Surrogate-model predictions

Crystal  Symmetry  Case  Method  Remark  Result
β-Ga2O3  C2/m, no. 12  Nb_Ga–Y_Ga  estimated DFT-HSE06  -  association energy for (Nb_Ga-Y_Ga)^{2+} from Nb_Ga^{2+} + Y_Ga^{0} (isolated defects minus complex) 0.15 eV
HfO2  Pca21  C on O's site next to interstitial F  ML-DFT-HSE06  -  association energy for (C_O-F_i)^{3+} from C_O^{4+} + F_i^{-} (isolated defects minus complex) 2.19 eV
4H-SiC  -  Ag_C–B_C  ML-predicted DFT-HSE06  -  association energy for (Ag_C-B_C)^{2+} from Ag_C^{2+} + B_C^{0} (isolated defects minus complex) 1.37 eV
corundum (Al2O3)  -  O_Al–Ta_Al  surrogate DFT-HSE06  -  association energy for (O_Al-Ta_Al)^{5-} from O_Al^{4-} + Ta_Al^{-} (isolated defects minus complex) 2.3 eV
cubic GaAs  -  P_As–N_i  surrogate DFT-HSE06  shallow levels aren't counted  ε(−/0) − E_v 0.67 eV
monoclinic ZrO2  P2_1/c, no. 14  Sn_Zr–O_i  ML-estimated DFT-HSE06  -  association energy for (Sn_Zr-O_i)^{+} from Sn_Zr^{0} + O_i^{+} (isolated defects minus complex) 0.1 eV
wurtzite ZnO  P6_3mc, no. 186  Sn interstitial migration, q=0  surrogate DFT-r2SCAN  -  migration barrier 0.93 eV
zinc-blende AlAs  F-43m, no. 216  Ta interstitial migration, q=+3  estimated DFT-r2SCAN  -  migration barrier 1.75 eV
wurtzite GaN  P6_3mc, no. 186  Mo_Ga–Ni_i  ML-DFT-HSE06  shallow levels aren't counted  E_c − ε(0/+) 0.87 eV
wurtzite BeO  P6_3mc, no. 186  S interstitial migration, q=+2  ML-DFT-r2SCAN  -  migration barrier 1.84 eV
ZrHfO4  Pc, no. 7  Be_Zr–Ti_Zr, ordered mixed crystal  estimated DFT-HSE06  -  association energy for (Be_Zr-Ti_Zr)^{4-} from Be_Zr^{2-} + Ti_Zr^{2-} (isolated defects minus complex) -0.34 eV
bixbyite In2O3  Ia-3  interstitial Be next to interstitial C  ML-DFT-HSE06  -  association energy for (Be_i-C_i)^{6+} from Be_i^{2+} + C_i^{4+} (isolated defects minus complex) -2.18 eV
w-AlN  -  Hf_Al–Nb_Al  surrogate DFT-HSE06  shallow levels aren't counted  ε(+/2+) − E_v 3.08 eV
bixbyite Y2O3  Ia-3, no. 206  vanadium interstitial migration, q=+3  estimated DFT-HSE06  -  migration barrier 1.91 eV
SiO2  P3221  H migration by the interstitial mechanism, α-quartz, charge +1  estimated DFT-r2SCAN  -  migration barrier 0.43 eV
tetragonal TiSrO3  I4/mcm, no. 140  Al dopant on a Ti site next to vanadium in an interstitial position  ML-DFT-HSE06  -  association energy for (Al_Ti-vanadium_i)^{2+} from Al_Ti^{-} + vanadium_i^{3+} (isolated defects minus complex) 0.47 eV
diamond cubic Si  Fd-3m, no. 227  F substitutional next to vanadium in an interstitial position  ML-predicted DFT-HSE06  shallow levels aren't counted  ε(0/+) − E_v 0.5 eV
rutile GeO2  P4_2/mnm, no. 136  F_O–Cu_i  surrogate DFT-HSE06  -  association energy for (F_O-Cu_i)^{0} from F_O^{+} + Cu_i^{0} + e⁻ (isolated defects minus complex) 0.55 eV
β-Si3N4  P6_3/m, no. 176  Se_N–C_i  ML-predicted DFT-HSE06  -  association energy for (Se_N-C_i)^{0} from Se_N^{+} + C_i^{-} (isolated defects minus complex) 1.32 eV
ordered crystalline ZnGaInO4  P2/m, no. 10  Mn interstitial migration, q=+1  estimated DFT-r2SCAN  -  migration barrier 0.6 eV
hafnon (HfSiO4)  -  Ge_Si–Na_Hf  surrogate DFT-HSE06  shallow levels aren't counted  E_c − ε(5−/3−) 0.47 eV
ceria (CeO2)  Fm-3m, no. 225  Cl_O–v_Ce  ML-predicted DFT-HSE06  shallow levels aren't counted  ε(−/0) − E_v 1.28 eV
tungstenite (WS2)  P6_3/mmc, no. 194  C_S–Si_W  surrogate DFT-HSE06  shallow levels aren't counted  E_c − ε(−/0) 1.15 eV
zinc-blende BAs  -  S_As–N_i  ML-DFT-HSE06  -  association energy for (S_As-N_i)^{0} from S_As^{+} + N_i^{-} (isolated defects minus complex) 1.48 eV
C  Fd-3m  Mg on C's site next to Ru on C's site  ML-DFT-HSE06  -  association energy for (Mg_C-Ru_C)^{+} from Mg_C^{-} + Ru_C^{2+} (isolated defects minus complex) 5.47 eV
fluorite CaF2  -  Ta_Ca–Y_Ca  ML-estimated DFT-HSE06  shallow levels aren't counted  ε(3+/4+) − E_v 3.83 eV
zinc-blende ZnS  F-43m  Y on Zn's site next to a vacancy of Zn  ML-predicted DFT-HSE06  -  association energy for (Y_Zn-v_Zn)^{+} from Y_Zn^{+} + v_Zn^{0} (isolated defects minus complex) 0.57 eV